Surrogate-model predictions

At the ML-HSE06 level, the K interstitial immediately neighbouring the S-on-O substitution in monoclinic HfO2 (space group P21/c) (remark: shallow levels aren't counted) shows a transition level above valence band (0/-1) of 5.37 eV.
According to estimated HSE06, a Ca atom occupying a Si site paired with a Ca atom occupying a Si site in alpha-quartz SiO2 (space group P3221) (remark: shallow levels aren't counted) has a ε(0/-1) referenced to the valence band edge of 3.17 eV.
At the ML-predicted HSE06 level, an extra H atom between lattice sites in the first coordination shell of one P atom in place of a host C atom in 3C-SiC (space group F-43m) shows a binding energy with pair and constituents neutral of 1.81 eV.
According to ML-HSE06, C substituting for Hf in the first coordination shell of one Mo atom in place of a host Hf atom in HfSiO4 (space group I41/amd) has a binding energy for C_Hf(-2) + Mo_Hf(0) → C_Hf–Mo_Hf(-2) of 0.85 eV.
At the ML-estimated HSE06 level, Ca on the Zn site paired with Sn at a Zn site in wurtzite ZnO (remark: shallow levels aren't counted) shows a E(+2/+1) − E_VBM of 2.37 eV.
At the ML-estimated r2SCAN level, the Ag_La–V_La complex in the -5 charge state in La2O3 (space group P-3m1) (hexagonal) shows a long-range migration barrier of 1.4 eV.
At the ML-estimated HSE06 level, one Se atom in place of a host O atom in the first coordination shell of a single O interstitial in beta-Ga2O3 (space group C2/m) shows a pair binding energy (Se_O(+3) + O_i(+1) → Se_O–O_i(+4)) of 1.31 eV.
According to ML-estimated r2SCAN, N-site C with an adjacent N vacancy, q = -2 in AlN (space group P63mc) (wurtzite) has a long-range migration barrier of 4.8 eV.
At the ML-estimated DFT-HSE06 level, interstitial vanadium diffusion in tetragonal zirconium oxide (q = +3) shows a migration barrier of 1.85 eV.
According to ML-estimated HSE06, a Nb_Ga substitution beside an As_N substitution in wurtzite GaN has a charge-neutral pair binding energy of 0.45 eV.
According to estimated HSE06, S on the O site beside a Nb atom occupying an In site in bixbyite In2O3 has a binding energy (positive if they attract) (Fermi level at the host's own trapped hole's level) of -2.69 eV.
At the ML-estimated r2SCAN level, the interstitial As atom with charge 0 in Si (diamond-cubic) shows a migration enthalpy of 0.27 eV.
At the estimated r2SCAN level, interstitially diffusing H in the -1 charge state in SnO (tetragonal) shows a migration barrier of 0.51 eV.
At the ML-predicted HSE06 level, Ga on Cu's site next to Mg on Cu's site in cuprite (Cu2O) shows a binding energy (positive if they attract) (Fermi level at the conduction band's bottom) of -0.35 eV.
At the ML-estimated HSE06 level, a complex of an indium atom occupying a zinc site and a cobalt atom at an interstitial site in zinc-blende ZnS (remark: shallow levels aren't counted) shows a ε(+2/+1) referenced to the valence band edge of 2.52 eV.
At the ML-predicted HSE06 level, Cd substituting for Zn immediately neighbouring a single Nb atom replacing Zn in InGaZnO4 (space group P2/m) (an ordered alloy) (remark: shallow levels aren't counted) shows a transition level below conduction band (+2/+1) of 0.36 eV.
According to ML-predicted HSE06, a vacancy left by a missing Sr atom immediately neighbouring S at a site normally held by O in tetragonal SrTiO3 (remark: shallow levels aren't counted) has a +6/+4 ionization level above the VBM of 0.88 eV.
According to estimated HSE06, In on C's site next to Mg on C's site in diamond (C) has a binding energy of the neutral pair of 6.53 eV.
According to ML-predicted HSE06, a nearest-neighbor pair of an extra, interstitial copper atom and interstitial copper in α-Al2O3 (remark: shallow levels aren't counted) has a position of the +4/+3 level above the VBM of 2.1 eV.
According to estimated HSE06, a single As atom replacing Hf with Re substituting for Zr as its nearest neighbour in HfZrO4 (space group Pc) (an ordered alloy) has a binding energy (Fermi level at the conduction band's bottom) of -0.69 eV.
According to estimated HSE06, interstitial K next to interstitial Mn in diamond-cubic Ge (space group Fd-3m) has a binding energy (positive if they attract) (between neutral defects) of 0.33 eV.
According to estimated HSE06, the O_N-S_N complex in β-Si3N4 (remark: shallow levels aren't counted) has a ε(+2/0) − E_V of 3.06 eV.
According to estimated HSE06, a complex of oxygen substituting for tellurium and a scandium atom occupying a zinc site in zinc-blende ZnTe has a neutral binding energy of 0.56 eV.